Estimates from a network trained on simulations for possibly hypothetical materials (not calculations).

Compound & Space group & Theory & Result \\
\hline
CaCuSbS$_{3}$ & #31 & ML-r2SCAN+rVV10 and r2SCAN & maximum longitudinal piezoelectric modulus e 1.44 C/m2 \\
HfZr$_{2}$InB & #123 & ML-r2SCAN meta-GGA & bulk modulus 123 GPa \\